Estimates, from a fitted model

ML-estimated coefficient of thermal conductivity [W/(m K)]:
Bi1 Rb1 Zn1 1.87
Ba6Lu2Si4O17 2.07
Ag4 Ge1 Te4 0.295
YGdP2O8 5.3
H2 N2 Zr1 11.3
B6 Er2 O25 Sr8 V2 1.91
F8 Li2 Sb1 Yb1 1.67
Ca3 Ga1 Sb3 1.48
Ir3 S9 Sb3 Ta3 Ti1 2.15
Bi2 Cs3 F3 I6 [P-3m1] 0.254
Ag2 Bi4 S4 Se3 0.465
Ni2 O3 Rb1 4.44
Ag1 Ge3 I1 O7 1.85
As2 Pd3 Te2 13.1
Pt0.8Ni0.2CoSb 11.6
Fe1 K1 O6 Ti2 [R-3c] 3.51
Sr0.95Be0.05Te 3.42
HfIrSb 7.5
CsBiTe2 [R-3m] 0.58
Er1 Pd1 Sb1 2.68
Ag1 In3 Sb2 Se2 1.59
Be0.14Cd0.86S [F-43m] 3.30
Co1 Nb1 S2 4.47
Mn5 Rb4 Te7 1.14
Bi1 Ca1 F1 Pb1 S3 0.92
Zr0.9Ti0.1CoSb 11.9
Cl1 Nb3 Se4 2.29
Hg4 Mg1 Te5 0.92
Cs6Sm2As4PbS17 0.52
Cl3 Fe1 H4 K1 O2 1.27
Br9 Rb5 Sn1 0.457
ErS0.994O0.006 31.5